Compound, Space group, Case, Functional, ΔE for site exchange of a nearby atom pair [eV]
orthorhombic Ru3B, "Pnma, no. 62", "B–Ru exchange defect, charge: 0", ML-r2SCAN, 3.80